Approximate values: calculated results with some random noise added.

Checked the approximate r2SCAN meta-GGA solute energy relative to the main interface site (Si site, second atomic layer on the Si side) for B in place of Ge or Si at the interface of Ge on Si(001) (1.69×10¹⁴ per cm²) and got 0.03 eV.
For substitutional As on Ge or Si sites at the Si0.5Ge0.5/Si(111) interface (2D concentration of 1.95×10¹⁴ atoms per cm²) (remark: the alloy is an ordered stand-in), the energy for Ge-site substitution in the Si0.5Ge0.5 interior with respect to the main interfacial site expected from approximate r2SCAN meta-GGA is 0.08 eV.
Our approximate r2SCAN meta-GGA estimate of the energy for As-site substitution in the In0.5Ga0.5As interior with respect to the main interfacial site for N in place of As or P at the interface of In0.5Ga0.5As on InP(001) (1.43×10¹⁴ per cm²) is 0.1 eV.
In the case of Si0.5Ge0.5 on Ge(001) with a substitutional Bi impurity (Ge or Si site) at the interface (2D concentration of 1.55×10¹⁴ atoms per cm²) (remark: the alloy is an ordered stand-in), the energy for Ge-site substitution in the sixth atomic plane of Ge with respect to the main interfacial site from approximate r2SCAN meta-GGA is about 0.12 eV.
Evaluating the impurity energy on the Ge sublattice in the first atomic plane of Si0.75Ge0.25, referenced to the principal interfacial site for Te in place of Ge or Si at the interface of Si0.75Ge0.25 on Si(110) (1.19×10¹⁴ per cm²) (remark: the alloy is an ordered stand-in) with approximate HSE06 hybrid DFT gives about -0.02 eV.
For a system consisting of substitutional In on Ge or Si sites at the Ge/Si(110) interface (2D concentration of 1.59×10¹⁴ atoms per cm²), the approximate HSE06 hybrid DFT energy difference ΔE for Si-site substitution in bulk-like Si, measured from the main interface site is 0.47 eV.
Approximate HSE06 hybrid DFT puts the energy for As-site substitution in the Al0.25Ga0.75As interior with respect to the main interfacial site for Bi incorporated on the As sublattice at the Al0.25Ga0.75As-on-GaAs(001) interface (2D concentration of 1.56×10¹⁴ atoms per cm²) at 0.1 eV.
The approximate HSE06 hybrid DFT energy at the Ga site in the second atomic layer of In0.5Ga0.5As relative to the main interface site for Zn in place of Ga or In at the interface of In0.5Ga0.5As on InP(001) (1.43×10¹⁴ per cm²) is about 0.0 eV.
The approximate r2SCAN meta-GGA value of the energy difference ΔE for Si-site substitution in bulk-like Si, measured from the main interface site for substitutional Tl on Ge or Si sites at the Si0.75Ge0.25/Si(001) interface (2D concentration of 1.69×10¹⁴ atoms per cm²) (remark: the alloy is an ordered stand-in) is about 0.10 eV.
